Values estimated by a neural network for real and hypothetical materials:

ML-r²SCAN run on SrCaMg2Si2 in P-3m1 finished: permittivity at 633 nm (ε1) = 14.4
ML-r2SCAN+rVV10 run on barium rhodium palladium antimonide Ba₃Rh₂Pd₂Sb₄ in P3̄m1, No. 164 finished: permittivity at 633 nm (ε1) = 0.2
ML-r²SCAN run on Au₂Cu₃NiRh₆Y₇ in I4mm, No. 107 finished: permittivity at 633 nm (ε1) = -1.5
ML-r²SCAN run on Ca3ZnNi16B4 in Amm2 finished: permittivity at 633 nm (ε1) = -6.8
ML-r²SCAN run on Cu₂LiOS in P2₁/m, No. 11 finished: permittivity at 633 nm (ε1) = 3.6
ML-r²SCAN run on platinum palladium phosphide Pt₃Pd₄P₄ in Pm, No. 6 finished: permittivity at 633 nm (ε1) = 2.5
ML-r²SCAN run on Ca3Zn4In4 in Immm finished: permittivity at 633 nm (ε1) = -7.1
ML-r²SCAN run on C14 Laves phase Cu₃Mg₂Si finished: permittivity at 633 nm (ε1) = -0.8
ML-r²SCAN run on La₂PdRh₄Sn₃ intermetallic in P4̄m2, No. 115 finished: permittivity at 633 nm (ε1) = -1.5
ML-r²SCAN run on As₉B₃Mo₄V₄ in Cmcm, No. 63 finished: permittivity at 633 nm (ε1) = 9.7
ML-r2SCAN+rVV10 run on SnGeTe2Se2 in P3m1 finished: permittivity at 633 nm (ε1) = 8.3
ML-r²SCAN run on hafnium rhodium germanide Hf₄Rh₇Ge₆ in Im3̄m, No. 229 finished: permittivity at 633 nm (ε1) = 13.3
ML-r²SCAN run on O₄Sc₄Se in C2/m, No. 12 finished: permittivity at 633 nm (ε1) = 0.3
ML-r²SCAN run on lutetium zinc silicide Lu₂Zn₅Si in Cmcm, No. 63 finished: permittivity at 633 nm (ε1) = -1.4
ML-r²SCAN run on TiSi (titanium monosilicide) in P2₁3, No. 198 finished: permittivity at 633 nm (ε1) = 2.6
ML-r²SCAN run on Zr6MnGe2 in P-62m finished: permittivity at 633 nm (ε1) = -1.2